glassy Ta25.4Al2.4Y2.1O70.1 | ML-r2SCAN with HSE06's shift (remark: a learned potential made the glass; this method failed a lab check) | estimated Tauc gap energy ET: 4.7 eV
Sr5Pa3O12 (P-62m) | ML-r2SCAN | estimated band-gap energy: 0.0 eV
Li(110) on CaZrO3(001) (orthorhombic perovskite structure) | ML-r2SCAN+rVV10 (remark: this method failed a lab check) | work of separation (WoS): 1.2 J/m2
glassy Zn30.5Ta10.3B4O40.8N14.3 | ML-r2SCAN with HSE06's shift (remark: a learned potential made the glass; this method failed a lab check) | estimated Tauc gap energy ET: 3.2 eV
F-43m BN(100) on P-3m1 BaMg2P2(0001) | ML-r2SCAN+rVV10 with HSE06 band edges | Ev(BN) - Ev(BaMg2P2): -0.6 eV
KMnF4·H2O (C2/c) | ML-r2SCAN+U | G: 14 GPa
Sc5SbS5 (C2/m) | ML-PBEsol | electron-phonon resistivity at 300 K: 30 μΩ cm
monolayer WSe2 on MoSi2(110) | ML-r2SCAN+rVV10 with HSE06 band edges (remark: this method failed a lab check) | electron Schottky barrier: 0.6 eV
VAl3 (Pm-3m) | ML-r2SCAN | orientation-averaged linear expansion coefficient α(300 K): 11 ×10⁻⁶ K⁻¹
Hg2CaWO6 (P21/c), Pd on Hg's site, in the growth that favours it most | ML-r2SCAN with HSE06 band edges (remark: further charges may be stable) | defect formation energy with EF halfway between the VBM and CBM: 0.8 eV
TaIr on AlP(001) | ML-r2SCAN | interface energy per unit area: 1.1 J/m2
glassy Al15.8Si11.7Y10.2O62.3 | ML-r2SCAN (remark: a learned potential made the glass) | per-atom formation energy: -3.3 eV/atom
CuTc2O8 (P-1) | ML-r2SCAN+rVV10 | effective mass of a hole (m*h): 11 m0
(110)-oriented HfMn3Ga3Ni28Ge5 surface (Pm-3m) | ML-r2SCAN | specific surface energy: 2.1 J/m2
crystalline PdZn on a-HfO2, interfacial oxygen 7 nm⁻² | ML-r2SCAN (remark: a learned potential made the glass) | work of separation W_sep without relaxation: 3.5 J/m2
Pu2Ag6I7Cl18 (C2/c), neutral Cl vacancy, Cl-rich | ML-r2SCAN+rVV10 | ΔEf: 1.1 eV